Rough figures, taken from calculations and perturbed at random

formula; symmetry; system; functional; remark; result
hexagonal lanthanum(III) oxide; P-3m1; defect pair of Hf substituting for La and Si substituting for La; approximate DFT-HSE06; "the host may rearrange around Hf_La–Si_La(+4); the host may rearrange around Hf_La–Si_La(+5)"; transition level below conduction band (+5/+4) 5.18 eV
θ-Al2O3; C2/m; Ga on Al's site next to Mg on Al's site; approximate DFT-HSE06; -; transition level below conduction band (+1/0) 6.08 eV
AlN (aluminum nitride); -; defect pair of B substituting for Al and C substituting for N; approximate DFT-HSE06; B_Al–C_N(+3) has rearranged away from the named sites; transition level below conduction band (+3/+2) 4.28 eV
Si (silicon); -; defect pair of a substitutional Pt atom and a substitutional Se atom; approximate DFT-HSE06; -; transition level below conduction band (+1/0) 0.55 eV